Crystal	Space group	Method	Estimated E$_{g}$ [eV]
Pd-Cu compound Pd$_{3}$Cu$_{13}$	P4/mmm	ML-DFT-r2SCAN	0.00
Sr-Ag-Au-Zn compound Sr$_{2}$AgAu$_{6}$Zn	C2/m	ML-DFT-r2SCAN	0.00
C14H12Br2OSe	P1	ML-r2SCAN+rVV10	2.84
Cs4MnI6	R-3c	ML-DFT-r2SCAN	3.29
MgB$_{2}$Br$_{8}$	I4/m	ML-DFT-r2SCAN	4.53
SrLa$_{6}$Ga$_{2}$Cu$_{4}$Os$_{2}$	P$\bar{6}$m2	ML-DFT-r2SCAN	0.00
Sc$_{3}$Sb$_{2}$Te	Cmcm	ML-r2SCAN+rVV10	0.00
manganese metasilicate clinopyroxene	-	ML-r2SCAN+U	3.31
ScThO$_{3}$Cl	P$\bar{3}$m1	ML-DFT-r2SCAN	4.22
Sc$_{4}$GaSi$_{9}$Ni$_{5}$	Imm2	ML-DFT-r2SCAN	0.00
Ba$_{2}$Sr$_{3}$Y$_{6}$Zn$_{6}$Pd$_{4}$	P6$_{3}$/mmc	ML-DFT-r2SCAN	0.00
HfScP2	Cmce	ML-DFT-r2SCAN	0.00